| crystal | symmetry | case | functional | remark | result |
|---|---|---|---|---|---|
| P63/mmc V2AlC(0001) on Pm-3m CsBr(110) | - | - | ML-r2SCAN+rVV10 | this method failed a lab check | work per unit area to separate the interface into two free surfaces 0.60 J m⁻² |
| In$_{x}$Ga$_{1-x}$P (x = 0.0625)/Al$_{x}$Ga$_{1-x}$P (x = 0.875) (substrate: Al$_{0.9375}$Ga$_{0.0625}$P(001)) | - | - | ML-HSE06 + spin-orbit coupling | this method failed a lab check | electron barrier from In$_{0.0625}$Ga$_{0.9375}$P into Al$_{0.875}$Ga$_{0.125}$P -0.50 eV |
| Cr$_{5}$In$_{2}$Bi$_{3}$P$_{10}$O$_{30}$ | P2$_{1}$/c, #14 | - | ML-r2SCAN | - | electronic dielectric permittivity ε$_{el}$ (r2SCAN meta-GGA) 3.95 |
| Zr$_{4}$Te$_{3}$MoO$_{16}$ | C2/c, #15 | - | ML-r2SCAN | - | ε$_{∞}$ 5.01 |
| cubic ScS(100)/zinc-blende ZnTe(110) stack | - | - | ML-r2SCAN+rVV10 with HSE06 band edges | this method failed a lab check | Schottky barrier to the conduction band 0.86 eV |
| SrB$_{2}$O$_{3}$F$_{2}$ | P2$_{1}$2$_{1}$2$_{1}$, #19 | - | ML-r2SCAN | without LO-TO splitting | highest-frequency Γ mode without LO–TO splitting 1445 cm-1 |
| In$_{3}$Se$_{4}$S | P1, #1 | - | ML-r2SCAN | without LO-TO splitting | highest-frequency Γ mode without LO–TO splitting 311 cm-1 |
| a-Sc$_{0.9}$Al$_{0.1}$O$_{1.5}$ in contact with InAlAs$_{2}$ | - | - | ML-r2SCAN with hybrid band edges | a learned potential made the glass; this method failed a lab check | conduction band offset (Sc$_{0.9}$Al$_{0.1}$O$_{1.5}$ relative to InAlAs$_{2}$) 1.86 eV |
| SrUI6 | Cc | - | ML-r2SCAN+rVV10 | - | effective mass of electrons 14.0 mₑ |
| BaV$_{4}$O$_{6}$ | C2/c, #15 | - | ML-r2SCAN+U | - | predicted energy gap 0.23 eV |
| BaGa$_{2}$O$_{4}$ | Pna2$_{1}$, #33 | barium–gallium anti-site defect pair, charge: 0 | ML-r2SCAN | - | formation energy of a pair of neighbouring anti-site defects 3.72 eV |
| NiMnCl4 | P2/m | - | ML-r2SCAN+U+rVV10 | - | hole effective mass m$_{p}$* 2.79 mₑ |
| CsNb$_{2}$Si$_{3}$Pt$_{3}$ | P4/mmm, #123 | - | ML-r2SCAN | - | bulk modulus K 67 GPa |
| HfTi$_{2}$Ga$_{2}$ | P4/mbm, #127 | - | ML-r2SCAN | - | formation energy from the elements -0.46 eV/atom |
| Sc10Ti3Be4Sb2P | P3m1 | - | ML-r2SCAN | - | intraband plasma frequency 1.44 eV |
| Ca$_{7}$MgTi$_{3}$Zn$_{2}$GaCo$_{2}$ | R$\bar{3}$m, #166 | - | ML-r2SCAN | - | intraband plasma frequency 2.09 eV |